Estimated by a model fitted to DFT

Q: What does estimated r2SCAN+rVV10 give for Im-3m Mo (110) on a Fd-3m LuIr2 (110) substrate?
A: The interfacial work of separation is 4.8 J/m².